compound & symmetry & system & functional & remark & result \\
\hline
GaAsSb (68.75% Sb)/AlAs heterojunction, strained to GaSb (001) & - & - & ML-HSE06 + SOC & this method failed a lab check & electron barrier from the first layer into the second 0.19 eV \\
CsMgSbCl6 & P312 & Sb on Cl's site & ML-HSE06 & further charges may be stable & transition level above valence band (0/-1) 2.39 eV \\
1L BiOCl supported on Fe (110) & - & - & ML-r2SCAN+rVV10 & - & unrelaxed work of separation 0.65 J/m² \\
Zr18Ti10Cr3Bi10 & F-43m & - & ML-r2SCAN+rVV10 & - & shear modulus 53 GPa \\
SmHf2Nb16Si22As12 & R3m & - & ML-r²SCAN & - & phonon-limited resistivity at 300 K 49 μΩ cm \\
orthorhombic BaP2SrZn & Cmc2_1 & V_{Ba} & ML-r2SCAN with HSE06 band edges & further charges may be stable & transition level above valence band (0/-1) 0.08 eV \\
amorphous Ni70Ti16Sr14 oxide & - & - & ML-r2SCAN with HSE06's shift & a learned potential made the glass; this method failed a lab check & predicted Tauc gap 4.05 eV \\
monoclinic Br8InNpSn2 & P2/m & - & ML-r2SCAN+rVV10 & - & mean electron mass 15.8 m_e \\
orthorhombic BrSeZn & Cmcm & - & ML-r2SCAN+rVV10 & - & shear modulus 12.2 GPa \\
Al2CdTeS3 & C2/m & interstitial S, in the growth that favours it most & ML-r2SCAN+rVV10 with HSE06 band edges & further charges may be stable & formation energy with Fermi level in mid gap 1.80 eV \\
orthorhombic potassium niobium oxide (KNbO3) & Amm2 & (010) facet, from the bulk band edges & ML-r²SCAN & - & ionization energy 6.75 eV \\
monoclinic LiLuO8W2(011) & P2/c & - & ML-r²SCAN & - & ionization energy 7.94 eV \\